According to ML-r2SCAN+rVV10, KNaGa2Ti4O12 (space group P21/m) has a hole mass of 7.5 m_e.
According to ML-HSE06 on a learned potential's paths, V_Ba migration in Ba2Ta6O15(TeO3)2 (space group C2/m, monoclinic) (ion charge: 2, path: the easiest) has a migration barrier of 2.78 eV.
According to ML-DFT-r2SCAN, CaIn2O4 (space group Cmcm, orthorhombic) has a bulk modulus of 153 GPa.
At the ML-r2SCAN+rVV10 with HSE06 band edges level, trigonal BaSb2O6 (10-11) contacted by MoSi2-type TaNi2 (001) (remark: this method failed a lab check) shows an electron barrier of 0.72 eV.
According to ML-r2SCAN+rVV10, YInTe2 (space group Pm, monoclinic) (remark: without LO-TO splitting) has a top optical phonon of 169 cm⁻¹.
According to ML-r2SCAN+rVV10, a-Zr0.4Ti0.32La0.21Hf0.07O1.895 (remark: a learned potential made the glass) has a Young's modulus of 118 GPa.
At the ML-r2SCAN+rVV10 level, Cmcm Nb2B3(010) on Pmc21 AlGaN2(010) [wurtzite (10-10)] (remark: this method failed a lab check) shows a work of separation of 3.04 J/m².
According to ML-DFT-r2SCAN, Bi at infinite dilution in body-centered tetragonal In has a heat of solution from its element of 0.36 eV.
According to ML-DD-RSH-CAM, Ni on Sr's site in SrRuH8 (space group I4mm) (remark: further charges may be stable) has a transition level above valence band (0/-1) of 3.58 eV.
According to ML-DFT-r2SCAN, Ti3ZnSi8Pd2 (space group P6/mmm, hexagonal) has a resistivity at 300 K of 36.1 μΩ cm.
At the ML-DFT-r2SCAN level, a-Mg0.66Si0.34OxNy (N/(N+O) = 0.24) (remark: a learned potential made the glass) shows a formation energy of -2.42 eV/atom.
At the ML-DFT-r2SCAN level, the (112) surface of ordered Ba0.75Ca0.25TiO3 (space group I4mm, tetragonal) (from the bulk band edges) shows an ionization potential of 5.85 eV.
At the ML-DFT-r2SCAN level, amorphous Al2O3 covered by crystalline TiV (remark: a learned potential made the glass; this method failed a lab check) shows an effective work function of 3.67 eV.
At the ML-HSE06 with spin-orbit coupling level, Rb2ThTeO6 (space group Fm-3m, cubic) shows an estimated band gap of 4.88 eV.
At the ML-r2SCAN+rVV10 level, Ba2BiSbS5 (space group Imm2) shows a mean electron mass of 0.35 electron masses.
According to ML-r2SCAN+rVV10, Hf2Pd2InSb (space group I-42d, tetragonal) has an energy of formation of -0.73 eV per atom.
At the ML model of a dielectric-dependent hybrid + SOC level, the junction between β-AlxIn1−xGaO3 (x = 0.75) and β-AlxIn1−xGaO3 (x = 0.5) on β-Al0.75Ga1.25O3(−201) (remark: this method failed a lab check) shows an electron barrier from the first layer into the second of -0.46 eV.
According to ML-r2SCAN+rVV10 and HSE06, C7H13ClOPdS (space group P-1, triclinic) has an electronic permittivity of 2.96.
According to ML-r2SCAN+rVV10, BeAu2SiSe4 (space group I222) has a shear modulus of 14.4 GPa.
According to ML-r2SCAN+rVV10, the interface between Ba (110) and Co-terminated FeSi-type CoSi (111) (remark: this method failed a lab check) has a work of separation of 2.26 J/m².
According to ML-DFT-r2SCAN, Pb4(LaO3)2(TeO4) (space group P21/c, monoclinic) has an energy of formation of -1.97 eV per atom.
According to ML-DFT-r2SCAN, Cs4Cu2Cd5S8 (space group C2) has a mean lattice thermal conductivity with one isotope of each element at 300 K by the Boltzmann equation in r2SCAN of 0.48 W/(m K).
At the ML-DFT-HSE06 level, N replacing O (NO) in Cs3Y(PO4)2 (space group P21, monoclinic) (remark: further charges may be stable) shows a transition level above valence band (0/-1) of 2.88 eV.
According to ML-DFT-r2SCAN, the (0001) surface of BaFe3Ge2 (space group P63/mmc, hexagonal) has a work function of 2.02 eV.